Properties predicted by machine learning for real and hypothetical materials (not simulated directly):

Crystal  Theory  Remark  Refractive index at 633 nm
amorphous Si72Sc22Ta6 oxide  ML-r2SCAN with HSE06's shift  a learned potential made the glass; this method failed a lab check  1.613
amorphous Ca₀.₆₃Mo₀.₂₁H₀.₁C₀.₀₆ (2.535 g/cm3)  ML-r2SCAN with HSE06's shift  a learned potential made the glass; this method failed a lab check  2.371
amorphous Zn82In10Mg8 oxide  ML-r2SCAN with HSE06's shift  a learned potential made the glass; this method failed a lab check  2.078
amorphous silicon hafnium boron oxynitride (Si₀.₆₉Hf₀.₂₁B₀.₁O₀.₄₉₈N₀.₉₆₈)  ML-r2SCAN with HSE06's shift  a learned potential made the glass; this method failed a lab check  2.011
amorphous Si₀.₈La₀.₁₁Nb₀.₀₄Zn₀.₀₅O₁.₉₂  ML-r2SCAN with HSE06's shift  a learned potential made the glass; this method failed a lab check  1.575
amorphous silicon-boron-nitrogen-hydrogen (37 at.% Si, 40 at.% B, 16 at.% N and 7 at.% H, 2.179 g/cm3)  ML-r2SCAN with HSE06's shift  a learned potential made the glass; this method failed a lab check  3.24
amorphous Si43C57 at 2.253 g/cm³  ML-r2SCAN with HSE06's shift  a learned potential made the glass; this method failed a lab check  2.68
amorphous silicon magnesium oxynitride (Si₀.₈Mg₀.₂O₁.₂₆₅N₀.₃₅₇)  ML-r2SCAN with HSE06's shift  a learned potential made the glass; this method failed a lab check  1.635
amorphous Sn₀.₆₄Zn₀.₂₉Si₀.₀₇O₁.₇₁  ML-r2SCAN with HSE06's shift  a learned potential made the glass; this method failed a lab check  2.024
amorphous silicon strontium oxynitride (Si₀.₅₃Sr₀.₄₇O₀.₆₁₂N₀.₆₁₂)  ML-r2SCAN with HSE06's shift  a learned potential made the glass; this method failed a lab check  1.866
amorphous Hf₀.₄Zn₀.₃Zr₀.₂₁Al₀.₀₉O₁.₆₆  ML-r2SCAN with HSE06's shift  a learned potential made the glass; this method failed a lab check  2.049
amorphous Al₀.₅₄Zn₀.₃₆Ga₀.₁O₁.₃₂  ML-r2SCAN with HSE06's shift  a learned potential made the glass; this method failed a lab check  1.769
amorphous Al₀.₆₁La₀.₂₉Hf₀.₁O₁.₅₅  ML-r2SCAN with HSE06's shift  a learned potential made the glass; this method failed a lab check  1.842
amorphous Nb₀.₇₉La₀.₁₄Si₀.₀₇O₂.₃₃  ML-r2SCAN with HSE06's shift  a learned potential made the glass; this method failed a lab check  2.085
amorphous lanthanum strontium gallium oxynitride (La₀.₆₉Sr₀.₁₈Ga₀.₁₃O₁.₂₈₇N₀.₀₈₂)  ML-r2SCAN with HSE06's shift  a learned potential made the glass; this method failed a lab check  2.067
amorphous In₀.₇₅Pb₀.₂₅O₁.₃₈  ML-r2SCAN with HSE06's shift  a learned potential made the glass; this method failed a lab check  2.229
amorphous Si84Ba13K3 oxide  ML-r2SCAN with HSE06's shift  a learned potential made the glass; this method failed a lab check  1.521
amorphous Ti79Y11B10 oxynitride with 44% N  ML-r2SCAN with HSE06's shift  a learned potential made the glass; this method failed a lab check  2.647
amorphous silicon zirconium boron oxynitride (Si₀.₇₁Zr₀.₂₁B₀.₀₈O₁.₄₉₉N₀.₃₀₇)  ML-r2SCAN with HSE06's shift  a learned potential made the glass; this method failed a lab check  1.707
amorphous hafnium aluminum oxynitride (Hf₀.₈₇Al₀.₁₃O₁.₆₅₉N₀.₁₈₄)  ML-r2SCAN with HSE06's shift  a learned potential made the glass; this method failed a lab check  2.133
amorphous Sn86In14 oxide  ML-r2SCAN with HSE06's shift  a learned potential made the glass; this method failed a lab check  2.095
amorphous P₀.₈₂Nb₀.₁₈Ox  ML-r2SCAN with HSE06's shift  a learned potential made the glass; this method failed a lab check  1.698
amorphous Se39Ba37Mg24 oxide  ML-r2SCAN with HSE06's shift  a learned potential made the glass; this method failed a lab check  1.795
amorphous silicon zirconium oxynitride (Si₀.₆₃Zr₀.₃₇O₁.₀₂₁N₀.₆₅₃)  ML-r2SCAN with HSE06's shift  a learned potential made the glass; this method failed a lab check  2.013
amorphous B₀.₄₇La₀.₃₃Mg₀.₂O₁.₄  ML-r2SCAN with HSE06's shift  a learned potential made the glass; this method failed a lab check  1.793
amorphous GaInZnOx (Ga:In:Zn = 83:12:5)  ML-r2SCAN with HSE06's shift  a learned potential made the glass; this method failed a lab check  1.924
amorphous Ba₀.₆₆Ti₀.₃₄O₁.₃₄  ML-r2SCAN with HSE06's shift  a learned potential made the glass; this method failed a lab check  1.925
amorphous Ta61Ba24Ga15 oxide  ML-r2SCAN with HSE06's shift  a learned potential made the glass; this method failed a lab check  1.957
amorphous Bi₀.₄₈Te₀.₂₇Hf₀.₂₁Al₀.₀₄O₁.₇₄  ML-r2SCAN with HSE06's shift  a learned potential made the glass; this method failed a lab check  2.227
amorphous W₀.₇₇Ti₀.₂₃O₂.₇₇  ML-r2SCAN with HSE06's shift  a learned potential made the glass; this method failed a lab check  1.972
amorphous La85Ta15 oxide  ML-r2SCAN with HSE06's shift  a learned potential made the glass; this method failed a lab check  2.083
amorphous Si₀.₈Ba₀.₁₂Al₀.₀₅P₀.₀₃O₁.₈₇  ML-r2SCAN with HSE06's shift  a learned potential made the glass; this method failed a lab check  1.517